Machine-learning estimates, not calculations

Q: What does surrogate r2SCAN+rVV10 give for P63/mmc PtSb(10-10) on R-3m RbSmS2(0001) (remark: this method failed a lab check: work of separation)?
A: The work of separation is 0.29 J/m².

Task: estimate the surrogate r2SCAN+rVV10 result for tetragonal W5Si3(100) on tetragonal TaMoN(001).
Answer: work of separation 1.85 J/m²

Q: What does surrogate r2SCAN+rVV10 give for W(110) [Im-3m] on tetragonal Nb3Si(110)?
A: The work of separation is 5.7 J/m².

Task: estimate the surrogate r2SCAN+rVV10 result for tetragonal TaNi2(112) on cubic RuSi(110) (remark: this method failed a lab check: work of separation).
Answer: work of separation 4.81 J/m²